a-Al2O3 covered by crystalline Zr3TaN4 | ML-r2SCAN meta-GGA (remark: a learned potential made the glass; this method failed a lab check) | effective work function 4.90 eV
MgO2Zn [Pmc21], Vac(O), in the growth that favours it most | ML-r2SCAN with HSE06 band edges (remark: further charges may be stable) | formation energy (E_F = E_g/2) 1.18 eV
As4Ni4Sr3 [Pmmm] | ML-r2SCAN meta-GGA | plasma frequency ω_p 3.01 eV
CoAsS3 in bilayer form | ML-r2SCAN+rVV10 (remark: this method failed a lab check) | separation energy per unit area 0.347 J/m²
Ba3Hf2O7 [I4/mmm], (001) facet, from the bulk band edges | ML-r2SCAN meta-GGA | VBM depth below vacuum 3.97 eV
Fe5Mn3O12 [I222] | ML-r2SCAN+U and HSE06 | total (electronic + ionic) dielectric constant 15.4
Cu2S3Sr [Cc] | ML-r2SCAN meta-GGA | r2SCAN-calculated ε_inf 9.2
Ag2BGaO4 [I-4] | ML-r2SCAN meta-GGA | total (electronic + ionic) dielectric constant 11.4